Estimates from a network trained on simulations for possibly hypothetical materials (not calculations):

With ML-r²SCAN with HSE06 band edges, we obtain for Cl on O's site in Li8Te2O9 (space group P-1) (remark: further charges may be stable) a transition level above valence band (+1/0) of 2.4 eV.
With ML-DD-RSH-CAM, we obtain for a lithium-on-magnesium substitution (Li_Mg) in SrMgGe (space group Pnma) (remark: further charges may be stable) a transition level above valence band (+1/0) of 0.0 eV.
Calculations on a fluorine-on-oxygen substitution (F_O) in KTlO2 (space group R-3m) with ML-HSE (remark: further charges may be stable) yield a transition level above valence band (+1/0) of 2.1 eV.
With ML-DD-RSH-CAM, we obtain for an interstitial hydrogen atom (H_i) in Sr6TiO8 (space group Fm-3m) (remark: further charges may be stable) a transition level above valence band (+1/0) of 4.7 eV.
Calculations on a vacancy on the arsenic sublattice (V_As) in Ca3Mg2As2Te2 (space group P-3m1) with ML-HSE (remark: further charges may be stable) yield a transition level above valence band (+1/0) of 1.9 eV.
Calculations on an interstitial copper atom (Cu_i) in Ba3Sc2C9 (space group Pnnm) with ML-r²SCAN with HSE06 band edges (remark: further charges may be stable) yield a transition level above valence band (+1/0) of 1.3 eV.
With ML-r²SCAN with HSE06 band edges, we obtain for V on Mg's site in SrMgSbF (space group P4/nmm) (remark: further charges may be stable) a transition level above valence band (+1/0) of 0.5 eV.
Calculations on interstitial N in ZnGaGeN3 (space group P21) with ML-r²SCAN with HSE06 band edges (remark: further charges may be stable) yield a transition level above valence band (+1/0) of 1.9 eV.
Calculations on Ga on P's site in BaGe2P2 (space group P42mc) with ML-DD-RSH-CAM (remark: further charges may be stable) yield a transition level above valence band (+1/0) of 0.3 eV.
With ML-DD-RSH-CAM, we obtain for I on O's site in Sr3Sb2O (space group P2/m) (remark: further charges may be stable) a transition level above valence band (+1/0) of 0.9 eV.
With ML-r²SCAN with HSE06 band edges, we obtain for a holmium-on-cadmium substitution (Ho_Cd) in CdGaON (space group Pca21) (remark: further charges may be stable; 4f levels left out) a transition level above valence band (+1/0) of 1.6 eV.
Calculations on a native lithium interstitial (Li_i) in Li2BaAsP (space group I4mm) with ML-r²SCAN+rVV10 with HSE06 band edges (remark: further charges may be stable) yield a transition level above valence band (+1/0) of 0.8 eV.
Calculations on a tungsten-on-niobium substitution (W_Nb) in AlNbO4 (space group C2/m) with ML-DD-RSH-CAM (remark: further charges may be stable) yield a transition level above valence band (+1/0) of 4.8 eV.
Calculations on a vacancy on the nitrogen sublattice (V_N) in YGa3N4 (space group Cm) with ML-DD-RSH-CAM (remark: further charges may be stable) yield a transition level above valence band (+1/0) of 2.6 eV.
Calculations on an aluminum-on-tellurium substitution (Al_Te) in RbInTeSe (space group Fmmm) with ML-HSE (remark: further charges may be stable) yield a transition level above valence band (+1/0) of 1.1 eV.
With ML-r²SCAN with HSE06 band edges, we obtain for a native oxygen interstitial (O_i) in Na3AgMo2O8 (space group R-3m) (remark: further charges may be stable) a transition level above valence band (+1/0) of 0.7 eV.
With ML-r²SCAN+rVV10 with HSE06 band edges, we obtain for an aluminum-on-zinc substitution (Al_Zn) in ordered Mg0.75Zn0.25Se (space group P-43m) (remark: further charges may be stable) a transition level above valence band (+1/0) of 3.2 eV.
With ML-r²SCAN+rVV10 with HSE06 band edges, we obtain for a lanthanum-on-strontium substitution (La_Sr) in Sr2GaAlSe5 (space group Cmc21) (remark: further charges may be stable) a transition level above valence band (+1/0) of 2.3 eV.
With ML-HSE, we obtain for an interstitial hydrogen atom (H_i) in RbLiMoO4 (space group Cc) (remark: further charges may be stable) a transition level above valence band (+1/0) of 4.1 eV.
With ML-HSE, we obtain for a silicon antisite on the aluminum site (Si_Al) in Al4Si3 (space group R-3m) (remark: further charges may be stable) a transition level above valence band (+1/0) of 0.8 eV.
With ML-HSE, we obtain for an oxygen-on-phosphorus substitution (O_P) in Ca2Si2AsP3 (space group C2) (remark: further charges may be stable) a transition level above valence band (+1/0) of 1.3 eV.
With ML-DD-RSH-CAM, we obtain for a nitrogen-on-oxygen substitution (N_O) in hexagonal perovskite Ba5Ta4O15 (remark: further charges may be stable) a transition level above valence band (+1/0) of 2.1 eV.
Calculations on Se on Mg's site in Mg8Cd3HgSe12 (space group Fdd2) with ML-HSE (remark: further charges may be stable) yield a transition level above valence band (+1/0) of 0.8 eV.
With ML-r²SCAN with HSE06 band edges, we obtain for a manganese-on-silicon substitution (Mn_Si) in SrCaSi (space group Pnma) (remark: further charges may be stable) a transition level above valence band (+1/0) of 0.4 eV.